Formula & Symmetry & Case & Theory & Remark & Result \\
\hline
(12-30)-oriented AlCaS7Y3 surface & #173 & from the bulk band edges & ML-r2SCAN & - & valence band maximum below the vacuum level 5.85 eV \\
ZnSiP2 & I-42d & neutral P vacancy, P-rich & ML-r2SCAN & - & formation energy E_f 3.37 eV \\
TaPt2 & I41/amd & (116) surface & ML-r2SCAN & - & E_vac − E_F 4.87 eV \\
Ga4La2Ni5 & #69 & - & ML-r2SCAN & - & unscreened plasma frequency 3.21 eV \\
LaSc2O2 & I4/mmm & (001) surface & ML-r2SCAN+rVV10 & - & E_vac − E_F 2.59 eV \\
Ag3Br8K3Mg & #166 & - & ML-r2SCAN+rVV10 & - & formation energy from the elements -1.29 eV per atom \\
diamond(111)/scandium dodecaboride interface & - & - & ML-r2SCAN & - & interface energy E_int 2.39 J m-2 \\
amorphous Al65B24Hf11 oxynitride with 42% N & - & - & ML-r2SCAN+rVV10 & a learned potential made the glass & material density 3.91 g/cm³ \\
scheelite-type lead tungstate (101) covered by silver(111) & - & - & ML-r2SCAN+rVV10 with HSE06 band edges & - & n-type Schottky barrier height 1.95 eV \\
Cu2FeInSe4 & P-6m2 & - & ML-r2SCAN & - & estimated energy band gap 0.04 eV \\
magnesium(10-10)/1L-WSi2N4 & - & - & ML-r2SCAN+rVV10 & - & W_ad (unrelaxed) 0.20 J m-2 \\
Ag2Si2Th & #139 & - & ML-r2SCAN, quasi-harmonic to first order & - & α_V/3 at room temperature (r2SCAN) 12.7 ×10⁻⁶ K⁻¹ \\